Estimated by a model fitted to DFT

Calculations on cubic Nb3Ge (110) on top of fcc Au (111) with ML-predicted r2SCAN+rVV10 yield a work of separation of 3.78 J m-2.
With ML-predicted r2SCAN+rVV10, we obtain for tetragonal Hf5Te4 (100) on top of antiperovskite Na3OCl (110) (remark: this method failed a lab check: work of separation) a work of separation of 0.24 J m-2.
Calculations on orthorhombic Nb3B4 (001) on top of hexagonal PtSb (10-10) with ML-predicted r2SCAN+rVV10 yield a work of separation of 3.02 J m-2.
With ML-predicted r2SCAN+rVV10, we obtain for Ta (110) deposited on Si3N4 (0001) (α-silicon nitride structure) (remark: this method failed its lab check) a work of separation of 3.18 J m-2.
With ML-predicted r2SCAN+rVV10, we obtain for α-V3S (101) on top of CsCl-type HoHg (111) a work of separation of 2.76 J m-2.
Calculations on Fddd TiGe2(111) on Pm-3m BaSnO3(100) with ML-predicted r2SCAN+rVV10 (remark: this method failed a lab check: work of separation) yield a work of separation of 1.32 J m-2.
Calculations on Pbcn Mo2C(010) on Fm-3m Fe3Al(111) with ML-predicted r2SCAN+rVV10 yield a work of separation of 5.04 J m-2.
Calculations on B2 TbMg (110) on top of bcc Ta (100) with ML-predicted r2SCAN+rVV10 yield a work of separation of 2.62 J m-2.